Estimates, from a fitted model

Columns: ML-estimated formation enthalpy [eV/atom]; ML-estimated Debye temperature [K]; ML-estimated highest phonon frequency [cm⁻¹]; ML-estimated bulk modulus [gigapascals]; ML-estimated shear modulus [GPa]
Cs2FeF6: -2.69, 157, 611, 15.7, 6.9
GdPbI5: -1.13, 108, 146, 14.0, 7.6
ZnH2 (space group Pnma): 0.05, 325, 1840, 21.9, 15.5
RbCl2 (space group I41/a): -1.52, 143, 320, 12.0, 4.77
FAl3: -1.13, 489, 404, 80, 38.3
Mn2Pd2CO5: -1.41, 318, 1312, 99, 33.2
GaC: 0.21, 537, 850, 134, 92
Fe2S3O9: -1.49, 391, 1195, 41.0, 26.0